Estimated by a model fitted to DFT

| formula | functional | remark | work of separation [J/m²] |
|---|---|---|---|
| TiSe(10-10)/BaNb7O9(001) | surrogate r2SCAN+rVV10 | - | 0.6 |
| Pd(100)/VTc(110) | surrogate r2SCAN+rVV10 | - | 4.9 |
| CoGe(001)/Gd2BiO2(101) | surrogate r2SCAN+rVV10 | - | 2 |
| F-43m GaSb(100) on F-43m TiNiSn(100) | surrogate r2SCAN+rVV10 | - | 2.8 |
| V3Ge(110)/HfIr3(100) | surrogate r2SCAN+rVV10 | - | 6.5 |
| VN(100)/Te2SO7(010) | surrogate r2SCAN+rVV10 | this method failed a lab check: work of separation | 0.4 |
| TiAl3(112)/MgS(100) | surrogate r2SCAN+rVV10 | this method failed a lab check: work of separation | 0.9 |
| La(001)/KMgF3(110) | surrogate r2SCAN+rVV10 | this method failed a lab check: a work of adhesion's change between two substrates | 0.7 |
| TiRu(111)/CaZnF4(001) | surrogate r2SCAN+rVV10 | this method failed a lab check: work of separation | 1.5 |
| Fd-3m ZrMo2(111) on I4/mmm MoSi2(110) | surrogate r2SCAN+rVV10 | - | 4.7 |
| Sc2O3(110)/Bi4Si3O12(110) | surrogate r2SCAN+rVV10 | - | 1.4 |
| Ti5Si3(0001)/PtS2(0001) | surrogate r2SCAN+rVV10 | this method failed a lab check: work of separation | 2.6 |